Machine-learning estimates, not calculations

ML-r2SCAN+rVV10 run on P4mm BaTiO3(100) covered by Cmc21 SrBi2Ta2O9(100) finished: work of separation per unit area = 1.66 J/m2
ML-r2SCAN+rVV10 run on I4/m Nb4N5(001) on Fm-3m SnTe(100) (remark: this method failed a lab check: work of separation) finished: work of separation per unit area = 0.93 J/m2
ML-r2SCAN+rVV10 run on I41/a BaMoO4(101) covered by Fdd2 Y3Ge5(010) (remark: this method failed a lab check: work of separation) finished: work of separation per unit area = 1.01 J/m2
ML-r2SCAN+rVV10 run on Pm-3m NbO(100) on Fm-3m Ag(111) finished: work of separation per unit area = 2.44 J/m2
ML-r2SCAN+rVV10 run on Pm-3m YZn(100) covered by Pm-3m Ti3AlC(111) finished: work of separation per unit area = 3.3 J/m2
ML-r2SCAN+rVV10 run on Im-3m W(100) covered by I-42m V3S(110) finished: work of separation per unit area = 5.95 J/m2
ML-r2SCAN+rVV10 run on I4/mcm W2B(211) on I4/mmm TiGa3(101) finished: work of separation per unit area = 4.13 J/m2
ML-r2SCAN+rVV10 run on Fm-3m KBr(100) covered by Pm-3m Pd3Sn(100) (remark: this method failed a lab check: work of separation) finished: work of separation per unit area = 0.68 J/m2
ML-r2SCAN+rVV10 run on Pm-3m ErMg(110) covered by P6/mmm MgB2(0001) finished: work of separation per unit area = 4.37 J/m2
ML-r2SCAN+rVV10 run on P6/mmm BaAg5(10-10) covered by P6/mmm ScB2(11-20) finished: work of separation per unit area = 2.08 J/m2
ML-r2SCAN+rVV10 run on P42/mnm ZnF2(101) covered by P42/mnm IrO2(110) (remark: this method failed a lab check: work of separation) finished: work of separation per unit area = 1.68 J/m2
ML-r2SCAN+rVV10 run on R-3 Mo3Te4(10-11) covered by P4/mmm FePt(001) finished: work of separation per unit area = 1.77 J/m2
ML-r2SCAN+rVV10 run on Au(111) on RuSi(110) (caesium chloride structure) (remark: this method has passed no lab check, and failed one on pairs that react) finished: interface separation energy = 2.43 J/m2
ML-r2SCAN+rVV10 run on I4/mmm Nd2O2Te(103) covered by Cmcm Zr3AlN(021) (remark: this method failed a lab check: work of separation) finished: work of separation per unit area = 1.6 J/m2
ML-r2SCAN+rVV10 run on R-3m KBiS2(10-14) on Pm-3m RbAu(110) finished: work of separation per unit area = 0.46 J/m2
ML-r2SCAN+rVV10 run on R-3m Pt3Te4(0001) covered by R-3m Ti8C5(0001) finished: work of separation per unit area = 2.76 J/m2
ML-r2SCAN+rVV10 run on P-1 Ca2V2O7(100) covered by Pm-3m YPd3(111) (remark: this method failed a lab check: work of separation) finished: work of separation per unit area = 1.52 J/m2
ML-r2SCAN+rVV10 run on Im-3m Mo(100) on P21/c As2S3(010) (remark: this method failed a lab check: work of separation) finished: work of separation per unit area = 2.9 J/m2
ML-r2SCAN+rVV10 run on C2/m BiSe2(100) covered by P-3m1 Ag2F(10-10) (remark: this method failed a lab check: work of separation) finished: work of separation per unit area = 0.98 J/m2
ML-r2SCAN+rVV10 run on Cu(111) on BeO(10−10) (wurtzite structure) (remark: this method failed a lab check: a work of adhesion's change between two substrates) finished: interface separation energy = 0.67 J/m2
ML-r2SCAN+rVV10 run on Im-3m W(110) covered by Pm-3m TiIr3(100) finished: work of separation per unit area = 6.26 J/m2
ML-r2SCAN+rVV10 run on Pm-3m BaMoO3(110) on R-3 CaSnF6(01-12) (remark: this method failed a lab check: work of separation) finished: work of separation per unit area = 1.35 J/m2
ML-r2SCAN+rVV10 run on R-3m PdCoO2(01-12) on P42/mnm RuO2(100) finished: work of separation per unit area = 1.69 J/m2
ML-r2SCAN+rVV10 run on Pm-3m HoTl(110) on P-3m1 HfSe2(0001) (remark: this method failed a lab check: work of separation) finished: work of separation per unit area = 1.07 J/m2
ML-r2SCAN+rVV10 run on Pnma Sn2S3(001) on P2/c InTaO4(010) finished: work of separation per unit area = 0.45 J/m2
ML-r2SCAN+rVV10 run on Amm2 BaTiO3(010) covered by Pm-3m Ca3SnO(110) finished: work of separation per unit area = 0.95 J/m2
ML-r2SCAN+rVV10 run on P-3m1 Mg3Nb6O11(0001) covered by P-3m1 CaI2(0001) finished: work of separation per unit area = 0.4 J/m2
ML-r2SCAN+rVV10 run on Pnma TiB(001) covered by I4/mcm Co2B(110) finished: work of separation per unit area = 4.5 J/m2
ML-r2SCAN+rVV10 run on R-3m RbSmSe2(0001) covered by P-3m1 SiTe2(0001) (remark: this method failed a lab check: work of separation) finished: work of separation per unit area = 0.31 J/m2
ML-r2SCAN+rVV10 run on Pm-3m ScPt(111) covered by P4/mbm YB4(100) finished: work of separation per unit area = 2.74 J/m2
ML-r2SCAN+rVV10 run on Pm-3n W(110) on Fm-3m LaSe(100) finished: work of separation per unit area = 2.17 J/m2
ML-r2SCAN+rVV10 run on Sr(001) on SnO2(100) (rutile structure) (remark: this method failed a lab check: a work of adhesion's change between two substrates) finished: interface separation energy = 2.29 J/m2